Estimated by a model fitted to DFT

We ran ML-estimated HSE06 on an interstitial H atom paired with Ca at a site normally held by Sn at nearest-neighbour distance in rutile SnO2 (space group P42/mnm) and found that its charge-conserving binding energy for Ca_Sn(0) + H_i(+1) → Ca_Sn–H_i(+1) is 0.83 eV.